A fitted model's guesses for materials that may not exist

## hexagonal V3Se5 [#194]
ML-HSE06 results
estimated VBM–CBM gap: 0.04 eV

## La3CSe2 [C2/c]
ML-HSE06 results
estimated VBM–CBM gap: 0.00 eV

## monoclinic MnFeCl4 [#12]
ML-HSE06 results
estimated VBM–CBM gap: 3.57 eV

## Li2CuAsS4 [C2]
ML-HSE06 results
estimated VBM–CBM gap: 2.18 eV

## monoclinic Ca3Ni2Ga2O10 [#7]
ML-HSE06 results
estimated VBM–CBM gap: 1.43 eV

## hexagonal Ta3AsS6 [#182]
ML-HSE06 results
estimated VBM–CBM gap: 0.00 eV

## Sr2NaHO3 [P4/nmm]
ML-HSE06 results
estimated VBM–CBM gap: 4.57 eV

## rhombohedral Na8ZnCuB10O21 [#148]
ML-HSE06 results
estimated VBM–CBM gap: 4.05 eV

## monoclinic LiAsSe2 [#15]
ML-HSE06 results
estimated VBM–CBM gap: 1.07 eV

## monoclinic Rb3CdB5O10 [#14]
ML-HSE06 results
estimated VBM–CBM gap: 5.51 eV

## triclinic Ra2Mg2P2S2O7 [#1]
ML-HSE06 results
estimated VBM–CBM gap: 5.19 eV

## triclinic Na7CaTi8O7N9 [#1]
ML-HSE06 results
estimated VBM–CBM gap: 2.62 eV